Estimates, from a fitted model

# ML-estimated melting temperature T_m [K]; ML-estimated Debye θ [kelvins]; ML-estimated enthalpy of formation [eV/atom]; ML-estimated microhardness [GPa]; ML-estimated thermal conductivity [W/(m K)]
YFe2F9 (yttrium iron fluoride) 1000 360 -3.15 3.11 2.94
EuK3F6 1200 280 -3.45 1.89 2.06
Cl2H5N 420 290 -0.65 0.57 1.60
RbBaF3 1300 240 -3.64 0.81 1.89
K2PtO3 1200 290 -1.26 4.18 3.56
B4Si 1900 1100 -0.05 26.1 46.4
ordered Ca0.25Sr0.75F2 1600 400 -4.22 1.71 3.63
CoCl3 (cobalt chloride) (P63/mcm, No. 193) 500 210 -0.87 1.75 1.83
La0.97Ba0.03S1.007O0.015 2400 270 -2.37 2.92 24.7
Pnma GePtAs 1300 330 -0.46 7.8 7.8
TiNa2O3 (titanium sodium oxide) (C2/c, No. 15) 1300 470 -2.69 3.86 3.02
BaBi4Te7 990 150 -0.45 0.85 0.85
AsRb3Se4Sn 900 140 -0.92 1.02 0.452
Cd0.93Mg0.07Te 1200 160 -0.54 0.78 2.49